Rough figures, taken from calculations and perturbed at random

## wurtzite zinc oxide in P6$_{3}$mc, chromium diffusing interstitially, triply positive, unpaired electrons: 3
approximate r²SCAN results
migration energy barrier E$_{m}$ parallel to the (0 0 1) plane: 1.21 eV